# Learned estimates of DFT results for possibly hypothetical materials (not first-principles results)

Calculations on LaSn3(100) [Pm-3m]/CaMg2N2(0001) [P-3m1] with ML-r2SCAN+rVV10 with HSE06 band edges (remark: this method failed a lab check) yield an electron injection barrier of 2.01 eV.